Rough figures, taken from calculations and perturbed at random

When Fe on Ga's site next to interstitial N in wurtzite GaN (P63mc) is calculated with approximate HSE06, the (0/−) defect level below the bottom of the conduction band is 0.44 eV.

When the N_O-Lu_Hf complex in baddeleyite-type HfO₂ is calculated with approximate HSE06, the association energy (energy released on pairing) for neutral defects is 1.42 eV.

We ran approximate r2SCAN on diffusion of interstitial Cl in SiC (P6₃mc, hexagonal) (4H, -1 charge state) and found that its E_m in the (0 0 1) plane is 1.86 eV.

We ran approximate HSE06 on the N_O-Mg_Ga complex in β-Ga₂O₃ (C2/m, monoclinic) and found that its acceptor ionization energy (0/−) is 2.34 eV.

We ran approximate HSE06 on S on O's site next to a vacancy of O in α-quartz SiO2 (P3221) and found that its association energy (energy released on pairing) for neutral defects is 0.44 eV.

When Al on Si's site next to Au on Si's site in diamond cubic Si (Fd-3m) is calculated with approximate HSE06, the association energy (energy released on pairing) for Al_Si⁻ + Au_Si⁺ -> (Al_Si-Au_Si)⁰ is 1.08 eV.